| Formula | Space group | Theory | Remark | Result |
|---|---|---|---|---|
| Pna2_1 BiInO3(010) deposited on P-4m2 AlInAs2(112) [zincblende (110)] | - | ML-r2SCAN+rVV10 with HSE06 band edges | - | VBO (BiInO3 − AlInAs2) -1.83 eV |
| Fe8NbSi15O47N | P1, no. 1 | ML-r2SCAN | - | E_f -2.48 eV/atom |
| AgSc5S4 | C2/m, no. 12 | ML-r2SCAN | - | bulk modulus 95 GPa |
| Ba7NiV6O21Cl4 | Cmcm, no. 63 | ML-r2SCAN+U | - | bulk modulus 59 GPa |
| Pm30SnN30Se | R-3, no. 148 | ML-HSEsol | 4f levels left out | predicted VBM–CBM gap 0.53 eV |
| Ni3Ge on diamond(110) | - | ML-r2SCAN | - | areal energy density of the interface 3.96 J m⁻² |
| RbNa2CeN4 | Ama2, no. 40 | ML-r2SCAN+rVV10 | without LO-TO splitting | top zone-centre optical mode 1608 cm⁻¹ |
| amorphous Si70Al30 oxynitride with 35% N | - | ML-r2SCAN | a learned potential made the glass | formation energy per atom -2.23 eV/atom |
| Ta7VSn16Se16 | Immm, no. 71 | ML-rev-vdW-DF2 | - | predicted VBM–CBM gap 0.00 eV |
| P-6m2 MoP(10-10) on P21/c CaTiSiO5(100) | - | ML-r2SCAN+rVV10 with HSE06 band edges | this method failed a lab check | n-type Schottky barrier 0.62 eV |
| LaInO3(100)–Al3Sc(111) interface | - | ML-r2SCAN+rVV10 with HSE06 band edges | - | n-type Schottky barrier 0.90 eV |
| interface between ZrSi2 and AlN(10-10) | - | ML-r2SCAN with HSE06 band edges | this method failed a lab check | n-type Schottky barrier 2.34 eV |